Machine-learning estimates, not calculations

| Crystal | Symmetry | Case | Method | Result |
|---|---|---|---|---|
| 2H-WSe2 | - | F-on-Se substitution paired with vanadium in an interstitial position | estimated HSE06 hybrid DFT | binding energy (positive if they attract) (between neutral defects) 1.13 eV |
| ZrSiO4 | I41/amd | vacancy of Si next to a vacancy of Zr | ML-estimated HSE06 hybrid DFT | binding energy (positive if they attract) (between neutral defects) 1.8 eV |
| alpha-Al2O3 | - | Ca-on-Al substitution paired with a Sn-on-Al substitution | estimated HSE06 hybrid DFT | binding energy (positive if they attract) (Ca_Al(-1) + Sn_Al(+1) → Ca_Al–Sn_Al(0)) 0.62 eV |
| ZrO2 | P4_2/nmc, #137 | diffusion of interstitial I, tetragonal, q=+1 | ML-r2SCAN meta-GGA | migration barrier 1.11 eV |